Estimates for ideal, clean interfaces

crystal & theory & remark & work of separation [J m-2] \\
\hline
film of cubic Co₂MnAl (111) on cubic Fe (110) & estimated r²SCAN+rVV10 & - & 4.94 \\
film of cubic Mo (110) on cubic Li₂Te (111) & estimated r²SCAN+rVV10 & this method failed a lab check: work of separation & 0.98 \\
film of tetragonal IrO₂ (101) on hexagonal Zr₂InN (0001) & estimated r²SCAN+rVV10 & - & 6.13 \\
film of hexagonal BN (0001) on rhombohedral ZnGeO₃ (0001) & estimated r²SCAN+rVV10 & - & 0.53 \\
film of cubic HfRu (110) on orthorhombic SrCaGe (100) & estimated r²SCAN+rVV10 & this method failed a lab check: work of separation & 1.59 \\
film of orthorhombic FeP₂ (001) on cubic BeS (110) & estimated r²SCAN+rVV10 & - & 1.08 \\
film of rhombohedral Ni₃Se₂ (10-11) on cubic TbAs (100) & estimated r²SCAN+rVV10 & - & 1.4 \\
film of orthorhombic AuSn₄ (110) on tetragonal BaNb₄O₆ (001) & estimated r²SCAN+rVV10 & - & 0.76 \\
film of monoclinic Pd₇Se₂ (100) on cubic GaP (110) & estimated r²SCAN+rVV10 & this method failed a lab check: work of separation & 1.84 \\
K (110) deposited on Y-ended aluminium diboride-structured YB₂ (11−21) & estimated r²SCAN+rVV10 & this method has passed no lab check, and failed one on pairs that react & 0.58 \\
film of tetragonal VNi₃ (112) on hexagonal Zr (10-10) & estimated r²SCAN+rVV10 & - & 4.5 \\
film of hexagonal Li₃As (10-10) on trigonal HfSe₂ (0001) & estimated r²SCAN+rVV10 & - & 0.44 \\
film of cubic Li₂Te (111) on tetragonal AlInP₂ (100) [zincblende (110)] & estimated r²SCAN+rVV10 & - & 0.5 \\
film of cubic Mo₃Ga (100) on orthorhombic InGaN₂ (010) [wurtzite (10-10)] & estimated r²SCAN+rVV10 & this method failed a lab check: work of separation & 3 \\
film of cubic Na (111) on hexagonal Re (10-11) & estimated r²SCAN+rVV10 & - & 1.63 \\
film of cubic LaPt₂ (100) on monoclinic ZrTe₃ (001) & estimated r²SCAN+rVV10 & - & 1.59 \\
P42/mnm TaO2(100) on Fm-3m MgS(100) & estimated r²SCAN+rVV10 & this method failed a lab check: work of separation & 0.47 \\
film of cubic K₂Pt (111) on rhombohedral Ba₃Nb₂O₈ (0001) & estimated r²SCAN+rVV10 & - & 0.68 \\
P63/mmc Ti(10-11) on R-3m NaYS2(10-14) & estimated r²SCAN+rVV10 & this method failed a lab check: work of separation & 1.47 \\
film of TaN (10-10) (P-6m2) on tetragonal FeF₂ (001) & estimated r²SCAN+rVV10 & this method failed a lab check: work of separation & 1.19 \\
Ti(0001) on MoC(10−10) (tungsten carbide structure) & estimated r²SCAN+rVV10 & this method has passed no lab check, and failed one on pairs that react & 6.37 \\
film of tetragonal NbPd₃ (112) on rhombohedral CrBr₃ (0001) & estimated r²SCAN+rVV10 & this method failed a lab check: work of separation & 0.58 \\
P63/mmc Pt2B(10-10) on P42/mnm Ti2N(110) & estimated r²SCAN+rVV10 & - & 5.4 \\
film of hexagonal AlB₂ (0001) on cubic BeTe (111)B & estimated r²SCAN+rVV10 & this method failed a lab check: work of separation & 0.83 \\